Learned estimates of DFT results for materials that may not exist (not first-principles results).

* tetragonal FeAg₂RuPt₁₂ (space group I4mm): ML-r2SCAN ΔHf -0.08 eV per atom
* trigonal LiTlAg₂Te₂ (space group P3̄m1): ML-r2SCAN+rVV10 effective mass of holes 0.42 m0
* trigonal CaCd₂Sb₂ (space group P3̄m1), Cd vacancy, under the most favorable growth conditions for the defect: ML-r2SCAN+rVV10 with HSE06 band edges (remark: further charges may be stable) formation energy (EF = Eg/2) 0.19 eV
* trigonal PbAg₂Au (space group P3̄): ML-r2SCAN predicted band-gap energy 0.00 eV
* tetragonal magnesium tungsten oxide(101) surface (space group I4₁/a): ML-r2SCAN IP 7.48 eV
* ZrCuPdIr (space group Pmmm): ML-r2SCAN bulk modulus B0 204 GPa
* interface of GaAs₀.₅₆₂₅P₀.₃₁₂₅Sb₀.₁₂₅ with InGaAs (In content 87.5%) on InP(001): ML-HSE06 + spin-orbit coupling (remark: this method failed a lab check) valence band offset (GaAs₀.₅₆₂₅P₀.₃₁₂₅Sb₀.₁₂₅ relative to In₀.₈₇₅Ga₀.₁₂₅As) 0.10 eV
* tetragonal Re₃TcGa₂Al₂Ge₄ (space group P4mm): ML-r2SCAN modulus of rigidity (G) 156 GPa
* cubic YGG (space group Ia3̄d), substitutional Cl impurity at the O site, under the most favorable growth conditions for the defect: ML-r2SCAN with HSE06 band edges (remark: further charges may be stable) formation energy (EF = Eg/2) 1.39 eV
* monoclinic Sr₂Ta₆O₁₅(SO₃)₂ (space group C2/m), Sr interstitial migration, ion charge: 2, path: the easiest: ML-HSE06 on a learned potential's paths migration energy 3.71 eV
* titanium ditelluride (0001) (P3̄m1)/BaAgSb(0001) (P6₃/mmc) contact: ML-r2SCAN+rVV10 with HSE06 band edges (remark: this method failed a lab check) n-type Schottky barrier 0.81 eV
* monoclinic calcium tungsten oxide (space group P2/c), H interstitial: an ML model of the study of a defect (r2SCAN, against HSE06's band edges) (remark: further charges may be stable) defect formation energy (DFE) with EF at the center of the band gap, under defect-favoring growth conditions 0.25 eV
* monoclinic NdSi₃AgO₈ (space group C2/m), substitutional Nb impurity at the Si site: ML-r2SCAN with HSE06 band edges (remark: further charges may be stable; 4f levels left out) (+/0) defect level above the top of the valence band 3.00 eV
* hexagonal Ta₃Os(0001) surface (space group P6₃22): ML-r2SCAN γ_surf 3.04 J/m^2
* strontium stannate (001) (Pnma)/potassium hexachloroplatinate (110) (Fm3̄m) junction: ML-r2SCAN+rVV10 with HSE06 band edges valence band offset (SrSnO₃ relative to K₂PtCl₆) 0.59 eV
* orthorhombic magnesium tetraborate(010) surface (space group Pmn2₁): ML-r2SCAN IP 7.06 eV
* F-43m ZnTe(111)B on P63/mmc MnTe(0001): ML-r2SCAN+rVV10 (remark: this method failed a lab check) interfacial work of separation 0.52 J/m^2
* rhombohedral La₂Cu₂SiGe (space group R3̄m): ML-r2SCAN predicted band-gap energy 0.00 eV
* triclinic C₁₀H₂₁Cl₂N₃OPt (space group P1̄): ML-r2SCAN+rVV10 conduction-band effective mass 7.0 m0
* amorphous SiO₂/HfO₂ with a mixed-oxide dipole layer (75% Ti, 25% Ce): ML-r2SCAN (remark: a learned potential made the glass; this method failed a lab check; the HfO2 is largely crystalline) ΔVt -0.299 V
* tetragonal Ag₅RuP (space group P4/mmm): ML-r2SCAN ΔHf 0.10 eV per atom
* Pt3Ir on amorphous HfO2: ML-r2SCAN (remark: a learned potential made the glass) work of separation W_sep without relaxation 1.56 J/m^2
* tetragonal SmBi₂Se₄I (space group P4/mmm): ML-r2SCAN and PBEsol ε(0) 43.4
* LaZn₅(101̄0) (P6/mmm)/indium arsenide (110) (F4̄3m) contact: ML-r2SCAN+rVV10 with HSE06 band edges (remark: this method failed a lab check) n-type Schottky barrier -0.38 eV